Estimates, from a fitted model

For each compound: ML-estimated fundamental band gap [electron-volts]; ML-estimated Debye temperature [K]; ML-estimated total thermal conductivity [W/(cm K)]; ML-estimated bulk modulus [GPa]; ML-estimated modulus of rigidity [gigapascals]
Cs₂Bi₂Cl₆ | 2.09 150 0.0041 20 9
GaAs₀.₇Bi₀.₃ | 0.39 270 0.062 70 37
CdGa₁.₈₄In₀.₁₆S₄ | 3.36 280 0.023 46 23
TiSi0.5Ge0.5O4 | 3.77 620 0.039 180 73
YPSi2O8 [Aem2] | 8.15 610 0.047 140 64
PF₃ (trifluorophosphine) | 7.72 160 0.017 5.1 3.7
Al2Ni3Ge3O12 | 4.08 640 0.053 190 90
Al0.001TePb0.999 | 0.31 170 0.022 41 23